At the ML-r²SCAN level, Tc2Ge in P63/mmc shows an estimated band gap of 0.00 eV.
According to ML-r²SCAN+rVV10, Tl$_{3}$BiI$_{3}$Br$_{3}$ in P2$_{1}$/c, monoclinic has an estimated band gap of 2.44 eV.
At the ML-r²SCAN level, BaFeCoP$_{2}$ in I$\bar{4}$m2, tetragonal shows an estimated band gap of 0.00 eV.
At the ML-r²SCAN level, Cd$_{2}$ScAg$_{3}$Mg$_{4}$ in P$\bar{4}$m2, tetragonal shows an estimated band gap of 0.00 eV.
According to ML-r²SCAN, Ga$_{8}$GeO$_{14}$ in Pmc2$_{1}$, orthorhombic has an estimated band gap of 2.49 eV.
At the ML-r²SCAN level, RhRu$_{3}$Ga$_{4}$ in P4/mmm, tetragonal shows an estimated band gap of 0.00 eV.
At the ML-r²SCAN+rVV10 level, Ag2Sr2SnTe5 in P4/mmm shows an estimated band gap of 0.00 eV.
At the ML-r²SCAN+rVV10 level, WMo2Te4Se2 in R-3m shows an estimated band gap of 0.54 eV.
At the ML-TASK level, Zn$_{8}$TeSe$_{2}$S$_{5}$ in P1, triclinic shows an estimated band gap of 3.22 eV.
At the ML-r²SCAN level, La$_{3}$AuPd in C2/m, monoclinic shows an estimated band gap of 0.00 eV.
At the ML-r²SCAN level, SrAg$_{2}$F$_{4}$ in C2/m, monoclinic shows an estimated band gap of 1.91 eV.
According to ML-r²SCAN, V$_{4}$MoTi$_{3}$ in P4/mmm, tetragonal has an estimated band gap of 0.00 eV.
According to ML-r²SCAN, CsTi2As2O in P4/mmm has an estimated band gap of 0.00 eV.
According to ML-rev-vdW-DF2, Zr$_{7}$PdRuW$_{5}$ in Cmmm, orthorhombic has an estimated band gap of 0.00 eV.
At the ML-PBEsol level, Na$_{3}$Ir$_{4}$Hg in P$\bar{3}$1m, trigonal shows an estimated band gap of 0.00 eV.
At the ML-r²SCAN level, Li3Cu4Ga in P4/mmm shows an estimated band gap of 0.00 eV.